Q: What does ML-r2SCAN+rVV10 give for amorphous 83.7SiO2–14.3MgO–2B2O3 (mol%) (remark: a learned potential made the glass)?
A: The gravimetric density is 2.31 g/cm^3.

Task: estimate the ML-r2SCAN+rVV10 result for amorphous Mo51B22Mg18Zr9 oxynitride with 13% N (remark: a learned potential made the glass).
Answer: gravimetric density 4.54 g/cm^3